Formula & Symmetry & Theory & Cohesive energy [eV atom⁻¹] \\
\hline
ZnScY$_{2}$C & P4/mmm & ML-r2SCAN meta-GGA & 4.70 \\